Values estimated by a neural network

compound, space group, theory, estimated band gap [eV]
Na2Ni2Se3O12, "P212121, No. 19", ML-r2SCAN+U, 3.54